Values estimated by a neural network (not calculations):

ML-HSE06 + SOC gives Ge/CdS on Si0.75Ge0.25(001) (remark: this method failed a lab check) a conduction band offset of CdS with respect to Ge of -0.59 eV.
ML-HSE06 + SOC gives AlSb/In0.375Al0.375Ga0.25As0.5Sb0.5 on GaP(001) (remark: this method failed a lab check) a conduction band offset of In0.375Al0.375Ga0.25As0.5Sb0.5 with respect to AlSb of 0.25 eV.
ML-HSE06 + SOC predicts that the Zn0.75Cd0.25Te–gallium arsenide heterointerface, (001) orientation, at the in-plane lattice constant of GaAs (remark: this method failed a lab check) has a conduction band offset of GaAs with respect to Zn0.75Cd0.25Te of -0.44 eV.
ML-HSE06 + SOC predicts that In0.1875Ga0.8125As/In0.375Al0.625As0.6875Sb0.3125 on Si0.5Ge0.5(001) (remark: this method failed a lab check) has a conduction band offset of In0.375Al0.625As0.6875Sb0.3125 with respect to In0.1875Ga0.8125As of 0.26 eV.
ML-HSE06 + SOC gives Hg0.375Zn0.625S/GaAs0.3125P0.6875 on InP(001) (remark: this method failed a lab check) a conduction band offset of GaAs0.3125P0.6875 with respect to Hg0.375Zn0.625S of 0.46 eV.
ML-HSE06 + SOC predicts that the In0.125Al0.5Ga0.375Sb–indium phosphide heterointerface, (001) orientation, at the in-plane lattice constant of InAs0.9375Sb0.0625 (remark: this method failed a lab check) has a conduction band offset of InP with respect to In0.125Al0.5Ga0.375Sb of -0.89 eV.
ML-HSE06 + SOC predicts that the germanium–Al0.4375Ga0.5625As heterointerface, (001) orientation, at the in-plane lattice constant of AlP0.6875Sb0.3125 (remark: this method failed a lab check) has a conduction band offset of Al0.4375Ga0.5625As with respect to Ge of 0.32 eV.
ML-HSE06 + SOC gives the indium phosphide–AlAs0.75Sb0.25 heterointerface, (001) orientation, at the in-plane lattice constant of GaSb (remark: this method failed a lab check) a conduction band offset of AlAs0.75Sb0.25 with respect to InP of 0.44 eV.
ML-HSE06 + SOC predicts that the zinc selenide–Ge0.875Sn0.125 heterointerface, (001) orientation, at the in-plane lattice constant of GaAs (remark: this method failed a lab check) has a conduction band offset of Ge0.875Sn0.125 with respect to ZnSe of -0.20 eV.
ML-HSE06 + SOC gives the GaAs0.875P0.125–aluminum phosphide heterointerface, (001) orientation, at the in-plane lattice constant of In0.3125Al0.6875P (remark: this method failed a lab check) a conduction band offset of AlP with respect to GaAs0.875P0.125 of -0.48 eV.
ML-HSE06 + SOC predicts that the gallium arsenide–In0.1875Ga0.8125As0.6875P0.3125 heterointerface, (001) orientation, at the in-plane lattice constant of GaAs (remark: this method failed a lab check) has a conduction band offset of In0.1875Ga0.8125As0.6875P0.3125 with respect to GaAs of -0.01 eV.
ML-HSE06 + SOC predicts that the In0.0625Ga0.9375N–zinc oxide heterointerface, (0001) orientation, at the in-plane lattice constant of GaN (remark: this method failed a lab check) has a conduction band offset of ZnO with respect to In0.0625Ga0.9375N of -0.21 eV.